However they are worded, all statements below give machine-learned estimates of the named method's results, not calculations or measurements. Some random noise has been added.

With exchange and correlation described by estimated r2SCAN, the dopant segregation energy (best interface site relative to the semiconductor interior, negative if the interface is preferred) for the amorphous Lu0.8Ti0.2O1.6/Si(001) interface with substitutional C (remark: an idealized interface; a learned potential made the glass) is -1.0 eV.
The neutral complex binding energy for the O adatom next to a single P atom replacing Mo in monolayer MoS2, according to estimated HSE06, is about 1.1 eV.
If you need the interstitial trapping energy for a single W interstitial added to the dopant-decorated vacancy SeV in Si (remark: all defects neutral), estimated HSE06 gives 2.9 eV.
We consider C on a host lattice site at the buried interface of HfN (rock salt)-covered Si(110) (remark: an idealized interface), for which the estimated r2SCAN interface segregation energy (lowest-energy interface site minus semiconductor bulk site) is about -0.5 eV.
Here the segregation energy for C at a site normally held by Si at the plane of contact between HfRh and Si(111) (remark: an idealized interface) is given by estimated r2SCAN as about -0.4 eV.
Within estimated HSE06, the pairwise binding energy for Ge containing W occupying one Ge site and substitutional Li on the Ge site as nearest neighbours (remark: all defects neutral) comes to 1.9 eV.
In the estimated HSE06 description of the dopant-decorated vacancy PCV in Si (remark: all defects neutral), the total binding energy is 2.4 eV.
Question: For a single N atom replacing O and interstitial Cr on neighbouring sites in wurtzite BeO, what is the pair dissociation energy (energy needed to split the neutral pair into isolated neutral defects) in estimated HSE06? Answer: 7.38 eV.
Property: neutral-state binding energy; system: the first-neighbour pair formed by interstitial S and a single Zr vacancy in Hf0.5Zr0.5O2 in hafnia's polar orthorhombic form, with Hf and Zr in alternate (001) planes; estimated HSE06 value: 8.72 eV.
